Neural-network predictions for known or invented materials

[ML-r2SCAN+rVV10 with HSE06 band edges] monolayer GaS on Pt(111) (remark: this method failed a lab check): electron Schottky barrier = 1.1 eV